Surrogate-model predictions

{"compound": "LaMg(100) on top of WSi₂(001)", "method": "estimated r2SCAN+rVV10", "work of separation W_sep [J m-2]": 3.04}
{"compound": "P63/mmc TaS2(0001) on Pnma NiSi(001)", "method": "estimated r2SCAN+rVV10", "work of separation W_sep [J m-2]": 1.34}
{"compound": "Hf(0001) on top of AlAs(110)", "method": "estimated r2SCAN+rVV10", "remark": "this method failed a lab check: work of separation", "work of separation W_sep [J m-2]": 2.53}
{"compound": "TmMg(100) on top of ZrB₂(112̄0)", "method": "estimated r2SCAN+rVV10", "work of separation W_sep [J m-2]": 3.45}